Estimated by a model fitted to DFT

hexagonal BN (0001) grown on Ge2ON2 (100)
functional: ML-estimated r2SCAN+rVV10
work of separation: 0.44 J/m²

Pmmn RuB2(001) on P-3m1 AgScSe2(10-12)
functional: ML-estimated r2SCAN+rVV10
remark: this method failed a lab check: work of separation
work of separation: 2.11 J/m²

R-3c Ti2O3(01-12) on Pnma K2SO4(100)
functional: ML-estimated r2SCAN+rVV10
remark: this method failed a lab check: work of separation
work of separation: 0.8 J/m²

P-6m2 WC(10-10) on P42/mnm RuO2(110)
functional: ML-estimated r2SCAN+rVV10
work of separation: 2.09 J/m²

Cmcm ZrSi2(001) on Fm-3m Ni(111)
functional: ML-estimated r2SCAN+rVV10
work of separation: 3.88 J/m²

Pbca HfO2(001) on Fm-3m Li3Sb(110)
functional: ML-estimated r2SCAN+rVV10
work of separation: 1.36 J/m²

Ti2GaN (0001) grown on hexagonal NbN (10-12)
functional: ML-estimated r2SCAN+rVV10
work of separation: 4.81 J/m²

La (001) coating on CaWO4 (112) (scheelite structure)
functional: ML-estimated r2SCAN+rVV10
remark: this method failed a lab check: a work of adhesion's change between two substrates
work of separation: 1.19 J/m²

TiSi2 (021) [Cmcm] grown on TiIr3 (110)
functional: ML-estimated r2SCAN+rVV10
work of separation: 5.4 J/m²

LiBr (100) grown on NaBr (100)
functional: ML-estimated r2SCAN+rVV10
work of separation: 0.18 J/m²

Mo (110) coating on BaO-ended BaSnO3 (001) (cubic perovskite structure)
functional: ML-estimated r2SCAN+rVV10
remark: this method failed a lab check: a work of adhesion's change between two substrates
work of separation: 1.07 J/m²

TiSi (001) grown on TaO2 (100)
functional: ML-estimated r2SCAN+rVV10
work of separation: 1.59 J/m²

monoclinic MoO2 (10-1) grown on TaNi3 (001)
functional: ML-estimated r2SCAN+rVV10
work of separation: 2.2 J/m²

TaSi2 (10-11) grown on cubic GaN (110)
functional: ML-estimated r2SCAN+rVV10
remark: this method failed a lab check: work of separation
work of separation: 2.31 J/m²

Hf2Si (101) grown on TaC (100)
functional: ML-estimated r2SCAN+rVV10
work of separation: 3.07 J/m²

TiRu (110) grown on Cr (100)
functional: ML-estimated r2SCAN+rVV10
work of separation: 3.61 J/m²

Ba2Nb5O9 (001) grown on HfN (100)
functional: ML-estimated r2SCAN+rVV10
work of separation: 1.5 J/m²

P63/mmc Ru(0001) on P63/mmc Ta4AlC3(0001)
functional: ML-estimated r2SCAN+rVV10
work of separation: 5.8 J/m²

NdGa2 (10-11) grown on Tm (0001)
functional: ML-estimated r2SCAN+rVV10
work of separation: 2.56 J/m²

Pm-3m K3AuO(110) on Pnma LaScO3(001)
functional: ML-estimated r2SCAN+rVV10
work of separation: 0.73 J/m²

Hf (10-10) grown on Cr3C (001)
functional: ML-estimated r2SCAN+rVV10
work of separation: 5.54 J/m²

TiGa3 (112) grown on WC (10-10)
functional: ML-estimated r2SCAN+rVV10
work of separation: 3.09 J/m²

YB12 (111) grown on Ta2GaC (0001)
functional: ML-estimated r2SCAN+rVV10
work of separation: 8.02 J/m²

RuAl (110) grown on BiI3 (01-12)
functional: ML-estimated r2SCAN+rVV10
remark: this method failed a lab check: work of separation
work of separation: 1.32 J/m²

CoSi (111) grown on Cu2O (111)
functional: ML-estimated r2SCAN+rVV10
remark: this method failed a lab check: work of separation
work of separation: 2.18 J/m²

CoSn2 (110) grown on δ-NbN (100)
functional: ML-estimated r2SCAN+rVV10
work of separation: 1.27 J/m²

LiZnP (110) grown on CdTe (110)
functional: ML-estimated r2SCAN+rVV10
work of separation: 0.35 J/m²

Ti3InN (111) grown on AlN (0001)B
functional: ML-estimated r2SCAN+rVV10
remark: this method failed a lab check: work of separation
work of separation: 3.5 J/m²

Cmce Ga(100) on P42/nmc HgI2(001)
functional: ML-estimated r2SCAN+rVV10
remark: this method failed a lab check: work of separation
work of separation: 0.34 J/m²

CoSn2 (101) grown on NiSi2 (111)
functional: ML-estimated r2SCAN+rVV10
work of separation: 1.73 J/m²

InTe (100) grown on Ag (100)
functional: ML-estimated r2SCAN+rVV10
work of separation: 1.13 J/m²

Sm2O2S (01-11) grown on Li3N (10-10)
functional: ML-estimated r2SCAN+rVV10
work of separation: 0.91 J/m²